# Estimates from a network trained on simulations (not first-principles results)

crystal & space group & functional & remark & result \\
\hline
monoclinic Pr$_3$UCr$_3$As & C2/m, No. 12 & ML-r²SCAN & 4f moments left out & Fermi-level spin polarization magnitude 0.6 % \\
orthorhombic Sc$_2$Co$_5$Ir & Amm2, No. 38 & ML-r²SCAN & - & tensile modulus 143 GPa \\